According to ML-r²SCAN+U, GaTi3O6 (space group Pm) has a bulk modulus of 92 GPa.

According to ML-r²SCAN with HSE06 band edges, the interface between VB2 and AlGaN2(000-1) (remark: this method failed a lab check) has an electron barrier of 1.65 eV.

According to ML-r2SCAN meta-GGA, orthorhombic zinc chromium oxide Zn3CrO6 (space group Cmc2_1) has a static dielectric constant of 11.6.

According to ML-r²SCAN+rVV10, the TiSb3 homobilayer (parent space group 151) (remark: this method failed a lab check) has a work of separation of 0.410 J/m².

At the ML-r²SCAN with HSE06's shift level, a-SiYMgON (27.3 at.% Si, 13.7 at.% Y, 3.1 at.% Mg, 11.2 at.% O and 44.7 at.% N) (remark: a learned potential made the glass; this method failed a lab check) shows an estimated Tauc gap of 4.05 eV.

According to ML-DFT (PBEsol), orthorhombic lanthanum copper palladium telluride La2CuPd5Te8 (space group Pmmm) has a bulk modulus of 77 GPa.

At the ML-r²SCAN+rVV10 level, orthorhombic SrLaAgTe2Se (space group Cmcm) shows a mean electron effective mass of 0.64 m_e.

According to ML-r²SCAN+rVV10, a-AlLaON (23.2 at.% Al, 22.3 at.% La, 27.3 at.% O and 27.3 at.% N) (remark: a learned potential made the glass) has a Young's modulus of 103 GPa.

According to ML-HSE06 hybrid DFT, a selenium substitutional on arsenic in enargite Cu3AsS4 (remark: further charges may be stable) has a transition level above valence band (+1/0) of 0.43 eV.

According to ML-r2SCAN meta-GGA, the (111) surface of TiFe4GeO8 (space group F-43m) has a surface energy of 0.96 J/m2.

According to ML-r2SCAN meta-GGA, the (110) surface of MgCuSn (space group F-43m) has a work function of 4.26 eV.

At the ML-r2SCAN meta-GGA level, Ba2YRh9 (space group R-3m) shows a plasma frequency of 3.24 eV.